Properties predicted by machine learning for real and hypothetical materials (not first-principles results)

Task: estimate the ML-r2SCAN, quasi-harmonic to first order result for RhY2Si in Amm2.
Answer: r²SCAN orientation-averaged coefficient of linear thermal expansion at 300 K 10.5 ppm/K

Q: What does ML-r2SCAN+rVV10, quasi-harmonic to first order give for SnZn5Se3S4 in P-42m?
A: The r²SCAN orientation-averaged coefficient of linear thermal expansion at 300 K is 7.5 ppm/K.

Task: estimate the ML-r2SCAN+rVV10, quasi-harmonic to first order result for GaSiP in Imm2.
Answer: r²SCAN orientation-averaged coefficient of linear thermal expansion at 300 K 4.3 ppm/K

Q: What does ML-r2SCAN, quasi-harmonic to first order give for Ga2Ti6N in Fm-3m?
A: The r²SCAN orientation-averaged coefficient of linear thermal expansion at 300 K is 7.7 ppm/K.

Q: What does ML-r²SCAN give for SnBa2 in Fm-3m?
A: The average linear thermal expansion coefficient at 300 K is 14.5 ppm/K.

Task: estimate the ML-r2SCAN, quasi-harmonic to first order result for GaNaK2O3 in Cmme.
Answer: r²SCAN orientation-averaged coefficient of linear thermal expansion at 300 K 20.7 ppm/K

Q: What does ML-r²SCAN give for Mn5Si3 in P6_3/mcm?
A: The average linear thermal expansion coefficient at 300 K is 11.7 ppm/K.

Q: What does ML-r²SCAN give for Ir2B3 in Cmce?
A: The average linear thermal expansion coefficient at 300 K is 5.8 ppm/K.